* ScAg₄/AlGaN₂(0001̄) Schottky junction: ML-r²SCAN with HSE06 band edges (remark: this method failed a lab check) electron barrier 1.76 eV
* amorphous La37Si35Ga28 oxynitride with 26% N: ML-r2SCAN (remark: a learned potential made the glass) formation energy -2.59 eV/atom
* AgTcO4 (P-1): ML-r2SCAN predicted band gap 1.84 eV
* La7PrAlGa7Pd8 (P2/m): ML-r2SCAN resistivity at 300 K 106 μΩ cm
* amorphous 68.2Y₂O₃-18.7Na₂O-13.1CaO (mol%): ML-r²SCAN+rVV10 (remark: a learned potential made the glass) formation energy -3.45 eV/atom
* a-Si₀.₈₅B₀.₁₅O₀.₈₆₄N₀.₇₀₇: ML-r²SCAN+rVV10 (remark: a learned potential made the glass) density 2.55 g/cm³
* SrRu2In2Si4 (P-4), (130) surface: ML-r2SCAN work function 3.98 eV
* hexagonal Mo2 S5 Zn1 (P6₃/mmc), sulfur-site silver (AgS), in the growth that favours it most: ML-r²SCAN+rVV10 with HSE06 band edges (remark: further charges may be stable) formation energy with Fermi level in mid gap 1.97 eV
* Re (P63/mmc), dilute Ge solute: ML-r2SCAN heat of solution from its element 0.62 eV
* tetragonal Ag6 Ir1 La1 S17 V8 (P4̄), vacancy on the sulfur sublattice (v_S), in the growth that favours it most: ML-r²SCAN with HSE06 band edges (remark: further charges may be stable) formation energy with Fermi level in mid gap 2.03 eV
* (1 0 1)-oriented monoclinic Cu3 K2 O22 Pd4 Ti6 surface (P2₁/c), from the bulk band edges: ML-r2SCAN ionization potential 5.16 eV
* FeCo2N3 (Cmmm), (111) surface: ML-RPBE adsorption energy of OH by RPBE 0.07 eV
* triclinic Bi12 Co15 Sb8 Sn6 Th9 (P1): ML-r2SCAN predicted band gap 0.16 eV
* orthorhombic Sb₂Se₃(101)/cubic SnF₃(110) interface: ML-r²SCAN+rVV10 (remark: this method failed a lab check) work of separation 0.22 J/m²
* monoclinic Al2 Ba5 Ca4 Ge2 Mg3 Sc2 (P2₁/m): ML-r2SCAN predicted band gap 0.00 eV
* triclinic C₁₃H₁₇BrSi₃S₃ (P1̄): ML-r²SCAN+rVV10 electron effective mass 4.0 m_e